Estimated by a model fitted to DFT

Q: What does ML-r²SCAN+rVV10 give for molybdenum dioxide (100) (P4$_2$/mnm) on HoTl (110) (Pm$\bar{3}$m)?
A: The work of separation W$_{sep}$ is 2.47 J/m^2.

Q: What does ML-r²SCAN+rVV10 give for Zr$_2$InN (0001) (P6$_3$/mmc) on niobium digermanide (10$\bar{1}$0) (P6$_2$22)?
A: The work of separation W$_{sep}$ is 3.5 J/m^2.

Task: estimate the ML-r²SCAN+rVV10 result for Ca$_3$SiO (100) (Pnma) on silica (10$\bar{1}$1) (P3$_2$21).
Answer: work of separation W$_{sep}$ 2.33 J/m^2

Q: What does ML-r²SCAN+rVV10 give for I4/mcm Pt3Ge(101) on I4/mmm Sr2TiO4(001) (remark: this method failed a lab check: work of separation)?
A: The work of separation W$_{sep}$ is 1.21 J/m^2.